Estimates, from a fitted model

For each compound: ML-estimated transverse sound speed [km/sec]; ML-estimated atomic volume [Å³ per atom]; ML-estimated thermal conductivity [W m⁻¹ K⁻¹]
Mg2Si0.49Sn0.425Ge0.075Bi0.01: 3.7, 23.3, 3.13
Cl1 I3 Na4: 1.7, 31.2, 1.36
Ni4Sb10.5Sn1.5: 2.3, 22.7, 20.1
Na0.95Ag0.05NO3: 2.1, 12.73, 1.77
C1 Sc1 V2: 4.0, 13.30, 28.0
HfTaFe: 2.2, 16.74, 10.1
Ti3Si0.8Sn0.2C2: 5.4, 12.26, 34.8
Cl13 K3 Tl4: 1.2, 30.2, 0.62